Machine-learning estimates, not calculations

Q: What does ML-r²SCAN+rVV10 give for Fd-3m Bi2Ir2O7(111) on P21/c Co2Al9(101)?
A: The work of separation per unit area is 3.2 J m-2.

Q: What does ML-r²SCAN+rVV10 give for CeO2(110) with a Mo(110) overlayer (remark: this method failed a lab check: a work of adhesion's change between two substrates)?
A: The interface separation energy is 2.3 J m-2.

Q: What does ML-r²SCAN+rVV10 give for the Pt2Si(101)/KDyS2(0001) interface (remark: this method failed a lab check: work of separation)?
A: The work of separation per unit area is 0.5 J m-2.

Q: What does ML-r²SCAN+rVV10 give for Ce(111) on Ca-ended CaZrO3(010) (orthorhombic perovskite structure) (remark: this method failed a lab check: a work of adhesion's change between two substrates)?
A: The interface separation energy is 1.4 J m-2.

Task: estimate the ML-r²SCAN+rVV10 result for Pm-3m PdCu3(111) on P63/mmc MoSe2(0001) (remark: this method failed a lab check: work of separation).
Answer: work of separation per unit area 1 J m-2

Task: estimate the ML-r²SCAN+rVV10 result for P63/mmc Zr(10-11) on F-43m InAs(100) (remark: this method failed a lab check: work of separation).
Answer: work of separation per unit area 3 J m-2

Q: What does ML-r²SCAN+rVV10 give for P6/mmm LaCu2(0001) on P63/mmc TaS2(0001)?
A: The work of separation per unit area is 2.4 J m-2.

Q: What does ML-r²SCAN+rVV10 give for the LaRh2(111)/W5Si3(101) interface?
A: The work of separation per unit area is 3.3 J m-2.

Q: What does ML-r²SCAN+rVV10 give for the BaPd(010)/HfSiO4(110) interface (remark: this method failed a lab check: work of separation)?
A: The work of separation per unit area is 0.6 J m-2.

Q: What does ML-r²SCAN+rVV10 give for the Co2AlSi2(0001)/CuInS2(110) interface (remark: this method failed a lab check: work of separation)?
A: The work of separation per unit area is 1.1 J m-2.

Task: estimate the ML-r²SCAN+rVV10 result for the Bi2Ru2O7(111)/BiI3(0001) interface (remark: this method failed a lab check: work of separation).
Answer: work of separation per unit area 0.6 J m-2

Q: What does ML-r²SCAN+rVV10 give for the CdSnAs2(110)/AgInSe2(110) interface?
A: The work of separation per unit area is 1.1 J m-2.

Task: estimate the ML-r²SCAN+rVV10 result for the LaTe(100)/NbRh3(111) interface.
Answer: work of separation per unit area 2.6 J m-2

Q: What does ML-r²SCAN+rVV10 give for the SiTe2(01-11)/Ba3SnO(110) interface?
A: The work of separation per unit area is 1.3 J m-2.

Q: What does ML-r²SCAN+rVV10 give for Fm-3m Co(110) on Fddd Sc2Te3(001) (remark: this method failed a lab check: work of separation)?
A: The work of separation per unit area is 1.5 J m-2.

Q: What does ML-r²SCAN+rVV10 give for the ThRh3(110)/cubic CdS(100) interface (remark: this method failed a lab check: work of separation)?
A: The work of separation per unit area is 2.2 J m-2.

Q: What does ML-r²SCAN+rVV10 give for Fm-3m Al(111) on F-43m AlP(111)A (remark: this method failed a lab check: work of separation)?
A: The work of separation per unit area is 1.4 J m-2.

Q: What does ML-r²SCAN+rVV10 give for Fm-3m TaC(100) on Im-3m Ra(100)?
A: The work of separation per unit area is 1.1 J m-2.

Task: estimate the ML-r²SCAN+rVV10 result for Pnma Cr3C2(001) on R32 Ni3S2(10-11).
Answer: work of separation per unit area 3.3 J m-2

Q: What does ML-r²SCAN+rVV10 give for the Fe(110)/ScSb(100) interface?
A: The work of separation per unit area is 2.4 J m-2.

Q: What does ML-r²SCAN+rVV10 give for Cu(111) on WB(110) (α-MoB structure) (remark: this method has passed no lab check, and failed one on pairs that react)?
A: The interface separation energy is 3.4 J m-2.

Q: What does ML-r²SCAN+rVV10 give for the MoSi2(001)/ScPtSb(100) interface (remark: this method failed a lab check: work of separation)?
A: The work of separation per unit area is 2.4 J m-2.

Q: What does ML-r²SCAN+rVV10 give for the Nb21S8(100)/BeSiN2(010) interface (remark: this method failed a lab check: work of separation)?
A: The work of separation per unit area is 2.4 J m-2.

Task: estimate the ML-r²SCAN+rVV10 result for the Ag2F(10-10)/Pd3Te2(010) interface.
Answer: work of separation per unit area 1.3 J m-2

Task: estimate the ML-r²SCAN+rVV10 result for Imm2 Cu2GeTe3(010) on Pm-3m LuPd(111).
Answer: work of separation per unit area 2.1 J m-2

Task: estimate the ML-r²SCAN+rVV10 result for F-43m CuI(110) on P-3m1 BaMg2Sb2(0001).
Answer: work of separation per unit area 0.5 J m-2

Task: estimate the ML-r²SCAN+rVV10 result for Pm-3m HfRu(110) on P63mc MoN(10-11).
Answer: work of separation per unit area 4.2 J m-2

Q: What does ML-r²SCAN+rVV10 give for R-3m HgIn(11-20) on I-42d CuPN2(100) (remark: this method failed a lab check: work of separation)?
A: The work of separation per unit area is 1.9 J m-2.

Q: What does ML-r²SCAN+rVV10 give for the Ni3Si(110)/Sr3Ti2O7(001) interface (remark: this method failed a lab check: work of separation)?
A: The work of separation per unit area is 1.5 J m-2.

Task: estimate the ML-r²SCAN+rVV10 result for the PrB6(111)/SrMg(111) interface.
Answer: work of separation per unit area 1.7 J m-2

Task: estimate the ML-r²SCAN+rVV10 result for the BeO2H2(001)/RuAs2(101) interface.
Answer: work of separation per unit area 0.8 J m-2

Task: estimate the ML-r²SCAN+rVV10 result for the BaPd(111)/Nb2GaC(0001) interface.
Answer: work of separation per unit area 2.4 J m-2